crystal	space group	case	functional	remark	result
KY6Si3AuO17	C2/c	-	ML-DD-RSH-CAM with spin-orbit coupling	-	estimated band gap 4.95 eV
largely disordered WY on amorphous HfO2 with 4.5 O/nm² between them	-	-	ML-r2SCAN meta-GGA	a learned potential made the glass	unrelaxed work of separation 3.81 J/m²
melt-quenched amorphous Co$_{54}$B$_{39}$Si$_7$	-	-	ML-r2SCAN meta-GGA	a learned potential made the glass	density 7.33 g/cm³
Rb$_3$TlCu$_2$Ti$_3$Se$_8$	R$\bar{3}$m, rhombohedral	-	ML-r2SCAN meta-GGA	-	shear modulus 24.1 GPa
CrNi on an amorphous SiO$_2$ substrate	-	-	ML-r2SCAN meta-GGA	a learned potential made the glass; this method failed a lab check	effective work function 4.30 eV
TlAgPuBr$_6$	P$\bar{3}$1c, trigonal	-	ML-r2SCAN+U	-	estimated band gap 0.46 eV
film of Sn(100) on SrSnO$_3$(001)	-	-	ML-r2SCAN+rVV10	this method failed a lab check	work of separation 1.05 J/m²
SrMnCoF$_9$	C2/c, monoclinic	-	ML-GW (G0W0@r2SCAN)	-	estimated band gap 4.05 eV
Y$_3$FePtO$_8$	P$\bar{4}$2m, tetragonal	-	ML-r2SCAN+U and HSE06	-	static permittivity 16.6
AcSb	Fm$\bar{3}$m, cubic	(110) surface plane	ML-r2SCAN+rVV10	-	surface energy 0.93 J/m²
amorphous Si30Ga9Se61	-	-	ML-r2SCAN+D3	a learned potential made the glass	estimated gap without tail states 2.18 eV
R-3c Zr3O(0001) on P213 PdGa(100)	-	-	ML-r2SCAN+rVV10	this method failed a lab check	work of separation 3.65 J/m²
MgAg$_8$	I4/mmm, tetragonal	(301) surface plane	ML-r2SCAN meta-GGA	-	work function 4.34 eV
Sc$_{13}$Zn$_4$In$_2$Si$_2$Ag$_4$Ir	R$\bar{3}$m, rhombohedral	(11$\bar{2}$0) surface plane	ML-r2SCAN meta-GGA	-	work function 3.70 eV
melt-quenched amorphous ZrO$_2$-La$_2$O$_3$ (molar ratio 89.5:10.5)	-	-	ML-r2SCAN+rVV10	a learned potential made the glass	density 5.66 g/cm³
YFe2	Pmmm	-	ML-PBEsol with spin–orbit coupling	-	resistivity at 300 K 45.3 μΩ cm
Hf$_3$VFe$_2$IrAu	Fmm2, orthorhombic	-	ML-r2SCAN meta-GGA	-	energy of formation -0.40 eV per atom
Y$_3$Nb$_2$Al$_{15}$N$_{20}$	Cm, monoclinic	neutral $\mathrm{V_{N}}$, N-rich	ML-r2SCAN meta-GGA	-	defect formation energy 3.74 eV
BiCrS$_3$	R$\bar{3}$, rhombohedral	-	ML-HSE06 hybrid DFT	-	electronic permittivity 10.3
amorphous In9Te77Se14	-	-	ML-r2SCAN+rVV10	a learned potential made the glass	density 5.66 g/cm³
SrRh5As2	Immm	(015) surface	ML-r2SCAN meta-GGA	-	work function 4.05 eV
WSi$_2$(110) contact to monolayer ZrNCl	-	-	ML-r2SCAN+rVV10 with HSE06 band edges	this method failed a lab check	electron barrier 0.14 eV
BiCuAsO	P4/nmm, tetragonal	-	ML-HSE06 hybrid DFT	-	estimated band gap 0.00 eV
melt-quenched amorphous WO$_3$–In$_2$O$_3$–MgO (76.1 mol% WO$_3$, 13.6 mol% In$_2$O$_3$, 10.2 mol% MgO)	-	-	ML-r2SCAN meta-GGA	a learned potential made the glass	static dielectric constant 10.6
Ag$_2$PaNbS$_4$	P$\bar{6}$m2, hexagonal	(0001) surface plane	ML-r2SCAN meta-GGA	-	surface energy 0.52 J/m²
a-Fe$_{56}$Ga$_{27}$P$_{17}$	-	-	ML-r2SCAN meta-GGA	a learned potential made the glass	formation energy -0.05 eV/atom
Ca$_2$Sm$_3$Co$_3$	P6$_3$/mcm, hexagonal	(11$\bar{2}$2) surface plane	ML-r2SCAN meta-GGA	-	surface energy 0.78 J/m²
P-3m1 ZrS2(0001) on I-42d CuInTe2(110)	-	-	ML-r2SCAN+rVV10 with HSE06 band edges	-	valence offset (film less substrate) -1.31 eV
Mg$_2$AlAsN$_4$	I$\bar{4}$, tetragonal	-	ML-r2SCAN+rVV10	-	estimated band gap 3.56 eV
Sc$_2$CS	I$\bar{4}$2d, tetragonal	-	ML-HSE06 hybrid DFT	-	energy of formation -1.26 eV per atom
Cu$_2$WO$_4$	P$\bar{1}$, triclinic	$\mathrm{H_{O}}$	ML-HSE06 hybrid DFT	further charges may be stable	transition level above valence band (+1/0) 1.09 eV
Y$_2$MoFe$_3$	P6$_3$/mmc, hexagonal	neutral $\mathrm{V_{Mo}}$, Mo-rich	ML-r2SCAN meta-GGA	-	defect formation energy 1.68 eV